Surrogate-model predictions

* wurtzite AlN [P63mc], Ag on Al's site next to Si on Al's site: ML-HSE06 (remark: shallow levels aren't counted) charge-state transition level (-/0) under the CBM 3.8 eV
* O4SiZr [I41/amd, no. 141], (Ti_Zr + Al_Zr) complex: ML-predicted HSE06 (remark: shallow levels aren't counted) charge-state transition level (0/+) under the CBM 6.08 eV
* low quartz (O2Si), (Fe_i + C_O) complex: ML-predicted HSE06 (remark: shallow levels aren't counted) charge-state transition level (-/0) referenced to the VBM 5.63 eV
* m-HfO2, (O_i + I_O) complex: estimated HSE06 (remark: shallow levels aren't counted) charge-state transition level (3-/-) referenced to the VBM 5.43 eV
* HfZrO4 [Pc], Al on Hf's site next to Si on Zr's site, an ordered alloy: estimated HSE06 (remark: shallow levels aren't counted) charge-state transition level (+/2+) under the CBM 4.95 eV
* zinc-blende Si0.5Ge0.5 [F-43m, no. 216], (Sb_Si + Pd_Si) complex, ordered alloy phase: ML-estimated HSE06 pair binding energy (positive = bound) for (Pd_Si–Sb_Si)[0] from Pd_Si[-] + Sb_Si[+] 0.28 eV
* fluorite-type CoSi2 [Fm-3m, no. 225], palladium–vacancy pair moving on the silicon sublattice: ML-estimated r2SCAN migration barrier 1.83 eV
* rhombohedral AlLaO3 [R-3c, no. 167], (Be_i + Hf_Al) complex: ML-predicted HSE06 pair binding energy (positive = bound) for (Hf_Al–Be_i)[+] from Hf_Al[+] + Be_i[0] 0.45 eV
* β-Ga2O3 [C2/m], interstitial Li next to interstitial O: estimated HSE06 pair binding energy (positive = bound) for (Li_i–O_i)[-] from Li_i[+] + O_i[2-] 1.68 eV
* bixbyite In2O3 [Ia-3, no. 206], interstitial vanadium next to interstitial nickel: ML-HSE06 (remark: shallow levels aren't counted) charge-state transition level (3+/5+) referenced to the VBM 1.32 eV
* 4H-CSi, (v_C + Si_C) complex: ML-estimated HSE06 pair binding energy (positive = bound) for (Si_C–v_C)[+] from Si_C[0] + v_C[+] 0.98 eV
* wurtzite GaN, (Si_N + S_N) complex: ML-predicted HSE06 (remark: shallow levels aren't counted) charge-state transition level (+/2+) referenced to the VBM 0.85 eV
* zinc-blende ZnS [F-43m], As on S's site next to Si on Zn's site: estimated HSE06 (remark: shallow levels aren't counted) charge-state transition level (-/+) under the CBM 0.44 eV
* MgO [Fm-3m, no. 225], (Co_i + C_O) complex: ML-predicted HSE06 (remark: shallow levels aren't counted) charge-state transition level (5+/6+) referenced to the VBM 0.67 eV
* BeO [P63mc], As migration by the vacancy mechanism, wurtzite, on O's site, paired with a vacancy of O, charge +1: ML-predicted HSE06 migration barrier 3.69 eV
* rutile O2Sn, (Zr_Sn + Sc_Sn) complex: ML-HSE06 pair binding energy (positive = bound) for Fermi level in the middle of the gap 0.18 eV
* zinc-blende InP [F-43m, no. 216], (H_i + Ba_In) complex: ML-HSE06 pair binding energy (positive = bound) for neutral pair from neutral constituents 1.97 eV
* BN [F-43m], Ti on B's site next to interstitial H: surrogate HSE06 pair binding energy (positive = bound) for Fermi level in the middle of the gap 0.47 eV
* cubic CdTe, (Ti_Cd + S_Te) complex: surrogate HSE06 pair binding energy (positive = bound) for (S_Te–Ti_Cd)[+] from S_Te[0] + Ti_Cd[+] 0.09 eV
* diamond cubic Si [Fd-3m], interstitial Fe next to interstitial Fe: estimated HSE06 pair binding energy (positive = bound) for neutral pair from neutral constituents 0.35 eV
* beta-N4Si3 [P63/m, no. 176], (v_Si + As_Si) complex: ML-estimated HSE06 pair binding energy (positive = bound) for neutral pair from neutral constituents 4.16 eV
* ceria (CeO2), (Sn_Ce + C_O) complex: estimated HSE06 pair binding energy (positive = bound) for (C_O–Sn_Ce)[0] from C_O[0] + Sn_Ce[0] 1.23 eV
* GaInO4Zn [P2/m, no. 10], (Nb_Ga + Ge_Zn) complex, ordered alloy phase: estimated HSE06 pair binding energy (positive = bound) for (Ge_Zn–Nb_Ga)[2+] from Ge_Zn[2+] + Nb_Ga[2+] + 2 e⁻ -0.76 eV
* C [Fd-3m], Zn on C's site next to interstitial N: ML-predicted HSE06 (remark: shallow levels aren't counted) charge-state transition level (0/+) referenced to the VBM 1.4 eV